Estimated by a model fitted to DFT

a film of tetragonal Pt3Ge(211) on hexagonal niobium gallium carbide (0001) was studied in ML-r2SCAN+rVV10, where its work of separation equals 5.11 J/m².
Within ML-r2SCAN+rVV10, P-6m2 ZrTe(10-11) on Pm-3m HoRh(110) is found to have a work of separation of 2.39 J/m².
a film of orthorhombic Pd3S(001) on monoclinic PbTi3O7(001) was studied in ML-r2SCAN+rVV10 (remark: this method failed a lab check: work of separation), where its work of separation equals 1.2 J/m².
Within ML-r2SCAN+rVV10, a film of cubic LuPd(100) on orthorhombic CsS(011) (remark: this method failed a lab check: work of separation) is found to have a work of separation of 1.86 J/m².